# Surrogate-model predictions for known or invented materials

When rhombohedral ZnSnO$_3$(11$\bar{2}$0) with a 3C-Ag(111) overlayer is calculated with ML-r2SCAN+rVV10 with HSE06 band edges (remark: this method failed a lab check), the n-type Schottky barrier height is 0.16 eV.
When trigonal Se(10$\bar{1}$0) with a cubic YbHg(111) overlayer is calculated with ML-r2SCAN+rVV10 with HSE06 band edges (remark: this method failed a lab check), the n-type Schottky barrier height is 0.94 eV.
When hexagonal BeO(11$\bar{2}$0) with a B2 NdZn(110) overlayer is calculated with ML-r2SCAN+rVV10 with HSE06 band edges (remark: this method failed a lab check; 4f levels left out), the n-type Schottky barrier height is 4.35 eV.
When cubic CdF$_2$(111) with a tetragonal FePt(101) overlayer is calculated with ML-r2SCAN+rVV10 with HSE06 band edges (remark: this method failed a lab check), the n-type Schottky barrier height is 0.61 eV.